Values estimated by a neural network for real and hypothetical materials (not simulated directly).

compound & symmetry & method & remark & result \\
\hline
Mo2SeS3 & P-6m2 & ML-r²SCAN+rVV10 & without LO-TO splitting & highest phonon wavenumber at q = 0 (without LO–TO splitting) 465 cm-1 \\
amorphous Sn53In33Ga14 oxide & - & ML-r²SCAN & a learned potential made the glass & static relative permittivity 15 \\